Estimated by a model fitted to DFT

HfO2 [Pca21], La on Hf's site next to Lu on Hf's site
functional: ML-HSE
binding energy (positive if they attract) (La_Hf(+1) + Lu_Hf(+1) → La_Hf–Lu_Hf(+2)): 0.77 eV

ordered Hf0.5Zr0.5O2 [Pc, monoclinic], (Ge(Hf)–Be(i)) defect complex, long-range-ordered alloy
functional: surrogate HSE
binding energy (positive if they attract) (Fermi level at the conduction band's bottom): -0.78 eV

4H-SiC [P6_3mc, hexagonal], (C(Si)–Ni(i)) defect complex
functional: ML-estimated HSE
binding energy (positive if they attract) (Fermi level at mid-gap): 1.02 eV

anatase TiO2, Re interstitial migration, +2 charge state
functional: surrogate r²SCAN
migration barrier: 1.74 eV

GaN (gallium nitride), (F(N)–Cr(i)) defect complex
functional: estimated HSE
binding energy (positive if they attract) (F_N(0) + Cr_i(0) → F_N–Cr_i(0)): 1.14 eV

monoclinic ZrO2 [P2_1/c, monoclinic], (W(Zr)–Be(i)) defect complex
functional: ML-estimated HSE
remark: shallow levels aren't counted
transition level above valence band (-1/-2): 4.93 eV

rhombohedral YOF, Pt interstitial migration, neutral
functional: estimated r²SCAN
migration barrier: 1.34 eV

α-CaF2, (N(F)–P(Ca)) defect complex
functional: ML-estimated HSE
remark: shallow levels aren't counted
transition level below conduction band (+3/+2): 7.4 eV